Properties predicted by machine learning

Calculations on CdS4W (space group Pbcn) with ML-r²SCAN yield a r2SCAN-calculated gap in the absence of spin-orbit effects of 1.2 eV.
Calculations on ClHSr (space group P63mc) with ML-r²SCAN yield a r2SCAN-calculated gap in the absence of spin-orbit effects of 4.5 eV.
With ML-r²SCAN, we obtain for C2H3CuN4Ga (space group P21/c) a r2SCAN-calculated gap in the absence of spin-orbit effects of 2.1 eV.
Calculations on C12H18As2Au (space group P-1) with ML-r²SCAN yield a r2SCAN-calculated gap in the absence of spin-orbit effects of 2.5 eV.
Calculations on Te3Y2 (space group R-3m) with ML-r²SCAN yield a r2SCAN-calculated gap in the absence of spin-orbit effects of 1.3 eV.
With ML-r²SCAN, we obtain for Cl5GeI4La2 (space group P41212) a r2SCAN-calculated gap in the absence of spin-orbit effects of 0.6 eV.
Calculations on C14H9IN2O2 (space group P21) with ML-r²SCAN yield a r2SCAN-calculated gap in the absence of spin-orbit effects of 2.6 eV.
Calculations on Cr9Ga3S22Sc2Zn (space group Pnma) with ML-r²SCAN yield a r2SCAN-calculated gap in the absence of spin-orbit effects of 1.2 eV.
Calculations on BaPt2S3Se6Sn3 (space group P-1) with ML-r²SCAN yield a r2SCAN-calculated gap in the absence of spin-orbit effects of 1.0 eV.
With ML-r²SCAN, we obtain for Ba6S8Se4Sn3Zn3 (space group Cm) a r2SCAN-calculated gap in the absence of spin-orbit effects of 1.3 eV.
With ML-r²SCAN, we obtain for Ag3BiF6 (space group P21/c) a r2SCAN-calculated gap in the absence of spin-orbit effects of 2.9 eV.
Calculations on AgGaO2 (space group P63/mmc) with ML-r²SCAN yield a r2SCAN-calculated gap in the absence of spin-orbit effects of 1.2 eV.
With ML-r²SCAN, we obtain for BaCuSTe2Y (space group Cmcm) a r2SCAN-calculated gap in the absence of spin-orbit effects of 0.8 eV.
With ML-r²SCAN, we obtain for Cu2FPS4Sn (space group Cmc21) a r2SCAN-calculated gap in the absence of spin-orbit effects of 1.2 eV.
Calculations on AuBr (space group I41/amd) with ML-r²SCAN yield a r2SCAN-calculated gap in the absence of spin-orbit effects of 1.7 eV.
With ML-r²SCAN, we obtain for H36N6NiO2S4Si22 (space group P-1) a r2SCAN-calculated gap in the absence of spin-orbit effects of 1.5 eV.
Calculations on BiNbS4 (space group Pmn21) with ML-r²SCAN yield a r2SCAN-calculated gap in the absence of spin-orbit effects of 0.7 eV.
Calculations on C34H35N3O2 (space group P1) with ML-r²SCAN yield a r2SCAN-calculated gap in the absence of spin-orbit effects of 3.3 eV.
Calculations on AgBr4CsK2 (space group P2/m) with ML-r²SCAN yield a r2SCAN-calculated gap in the absence of spin-orbit effects of 3.4 eV.
Calculations on C10H7F2N3O (space group P-1) with ML-r²SCAN yield a r2SCAN-calculated gap in the absence of spin-orbit effects of 3.0 eV.
With ML-r²SCAN, we obtain for MoN8Sr3Zr3 (space group R-3m) a r2SCAN-calculated gap in the absence of spin-orbit effects of 0.6 eV.
With ML-r²SCAN, we obtain for SrSnRh2S6 (space group R-3) a r2SCAN-calculated gap in the absence of spin-orbit effects of 1.4 eV.
With ML-r²SCAN, we obtain for Ca3Sb2 (space group P-3m1) a r2SCAN-calculated gap in the absence of spin-orbit effects of 1.0 eV.
With ML-r²SCAN, we obtain for C15H12N4P (space group P-1) a r2SCAN-calculated gap in the absence of spin-orbit effects of 2.7 eV.
With ML-r²SCAN, we obtain for AcLi2ScTe4 (space group P2/m) a r2SCAN-calculated gap in the absence of spin-orbit effects of 1.1 eV.
Calculations on Sn2TeBr2 (space group R-3m) with ML-r²SCAN yield a r2SCAN-calculated gap in the absence of spin-orbit effects of 1.2 eV.
Calculations on C22H36As6NiO2S4 (space group P-1) with ML-r²SCAN yield a r2SCAN-calculated gap in the absence of spin-orbit effects of 1.3 eV.
With ML-r²SCAN, we obtain for AgScW2O8 (space group P2/c) a r2SCAN-calculated gap in the absence of spin-orbit effects of 2.3 eV.
With ML-r²SCAN, we obtain for Ag8Cs8Po7Se (space group I4/mcm) a r2SCAN-calculated gap in the absence of spin-orbit effects of 1.1 eV.
With ML-r²SCAN, we obtain for Ge15H28O12Si15 (space group P-1) a r2SCAN-calculated gap in the absence of spin-orbit effects of 2.1 eV.
With ML-r²SCAN, we obtain for F2Mg (space group P-31m) a r2SCAN-calculated gap in the absence of spin-orbit effects of 8.1 eV.
Calculations on ZnCaAl4O8 (space group P-31m) with ML-r²SCAN yield a r2SCAN-calculated gap in the absence of spin-orbit effects of 4.5 eV.